Estimates, from a fitted model

For each compound: ML-estimated shear modulus [gigapascals]; ML-estimated bulk modulus [GPa]; ML-estimated formation enthalpy per atom [eV/atom]
Mg1.8Zn0.2Si0.44Sn0.55Bi0.01: 37.6, 48.6, -0.24
HfN0.9O0.1: 151, 260, -1.99
SiC1.017Ni0.0105Pt0.0045: 175, 211, -0.33
Ba6AlSiC4: 16.3, 34.6, -0.25
TiC0.9215Si0.0485 (Fm-3m): 185, 233, -0.97
scandium(III) hydride: 59, 89, -0.52
Rh3Si2Tb: 100, 183, -1.07
Cr0.3Mo0.7C2: 179, 290, 0.00